Estimates, from a fitted model

Columns: ML-estimated elastic modulus [gigapascals]; ML-estimated Debye temperature [kelvin]; ML-estimated hardness [HV]; ML-estimated thermal conductivity [W m⁻¹ K⁻¹]; ML-estimated α_L [10⁻⁶/K]
Ho2Er2Yb2Si6O21: 189 482 1100 4.01 3.6
P6_3/m Ce3Sn3Cr7: 94 262 360 3.59 14.3
In3Ge6N11: 213 497 1300 18.1 4.4
Sn3.96Cu0.04O5: 65 291 380 3.95 12.8
Cr0.5Ni5.5: 233 461 160 41.8 13.0
CoS0.8633Se0.0267: 156 435 480 7.8 11.4
Ru0.5061Ti4.5549Ge2.356Al0.583: 207 420 1000 6.2 10.8
ZrTi2: 95 305 260 16.3 7.7
Rh2NiMn2: 200 375 350 48.8 11.1
PtCr1.41Ru10.59: 436 489 450 41.3 7.9
TiBe: 180 623 500 40.7 8.6
HfNbCrTiVC5: 435 683 2700 12.5 8.1
Al0.8Co6.32Mo0.44W0.44: 253 458 504 17.0 11.3
Ti4NbBi2: 113 231 400 2.87 11.2
Fm-3m Ti7Nb3Ba7O3: 51 192 280 1.45 14.0
Pt0.96Rh0.04: 166 236 77 55 8.9
Immm Cu4Gd3Si4: 169 374 676 20.5 12.6
SSiTe: 22.3 165 150 3.43 15.1
AlBiSeO: 79 224 280 11.6 14.0
Ca0.8Y0.2: 23.4 217 50 35.5 20.2
Sc2MnN: 178 491 800 11.5 10.6
Ti0.71Sc0.29B2: 540 1144 2700 81 7.2
Hg2Ni: 75 178 200 46.5 19.1
Zr0.91Al0.09O1.971: 227 573 1300 4.29 7.5